tetragonal Ga-Ir-Ru-W compound Ga2Ir4Ru15W6 in #140 was studied in ML-r²SCAN, where its reflectance (650 nm) equals 65.2 %.
Within ML-r²SCAN, LaZnPb in P63/mmc is found to have a reflectance (650 nm) of 53.8 %.
Within ML-r²SCAN, tetragonal Nb-Ru-Rh-Ga compound NbRuRhGa in #119 is found to have a reflectance (650 nm) of 52.9 %.
La2Sn5IrPt3 in R-3 was studied in ML-r²SCAN, where its reflectance (650 nm) equals 50.3 %.
orthorhombic platinum zinc oxide (Pt3ZnO) in #44 was studied in ML-r2SCAN+rVV10, where its reflectance (650 nm) equals 55.5 %.
hexagonal barium palladium silver phosphide (Ba2PdAgP2) in #187 was studied in ML-r²SCAN, where its reflectance (650 nm) equals 31.7 %.
Within ML-r²SCAN, tetragonal yttrium rhodium platinum phosphide (Y2Rh3PtP4) in #115 is found to have a reflectance (650 nm) of 46.8 %.
orthorhombic Ru2SiO7 in #17 was studied in ML-r2SCAN+rVV10, where its reflectance (650 nm) equals 40.2 %.
Within ML-r²SCAN, Y10InSi6Ge2 in P4/mbm is found to have a reflectance (650 nm) of 47.7 %.
Ba3Pd2 in P4/mbm was studied in ML-r²SCAN, where its reflectance (650 nm) equals 44.9 %.
tetragonal ScCo2SiP in #107 was studied in ML-r²SCAN, where its reflectance (650 nm) equals 47.3 %.
tetragonal Fe2Pd2AsP in #99 was studied in ML-r²SCAN, where its reflectance (650 nm) equals 50.8 %.
Within ML-r²SCAN, tetragonal barium magnesium iodide (Ba4Mg3I) in #123 is found to have a reflectance (650 nm) of 43.1 %.
hexagonal nickel hafnium phosphide (Ni2HfP) in #194 was studied in ML-r²SCAN, where its reflectance (650 nm) equals 44.8 %.
Within ML-r²SCAN, tetragonal La-Pd-In compound La3PdIn11 in #123 is found to have a reflectance (650 nm) of 71.4 %.
Within ML-r2SCAN+rVV10, tetragonal barium strontium yttrium selenide (BaSr2Y12Se15) in #139 is found to have a reflectance (650 nm) of 59.5 %.
BaMnAlCdB2 in Pmmn was studied in ML-r²SCAN, where its reflectance (650 nm) equals 48.9 %.
Zr4NiAl12 in Im-3m was studied in ML-r²SCAN, where its reflectance (650 nm) equals 56.0 %.
Within ML-r²SCAN, tetragonal Ca9Al3Cd9Ga2Te2Pt9 in #129 is found to have a reflectance (650 nm) of 60.8 %.
tetragonal dysprosium platinum silicide (DyPt2Si2) in #139 was studied in ML-r²SCAN, where its reflectance (650 nm) equals 56.7 %.
orthorhombic Na4Eu(BO3)2 in #58 was studied in ML-r²SCAN, where its reflectance (650 nm) equals 7.7 %.
Within ML-r²SCAN, tetragonal Lu-In-Ga compound LuIn2Ga2 in #129 is found to have a reflectance (650 nm) of 70.2 %.
PdAuRe2N4 in Pmmm was studied in ML-r²SCAN, where its reflectance (650 nm) equals 42.2 %.
orthorhombic lanthanum gallium oxide (LaGa2O) in #63 was studied in ML-r²SCAN, where its reflectance (650 nm) equals 53.1 %.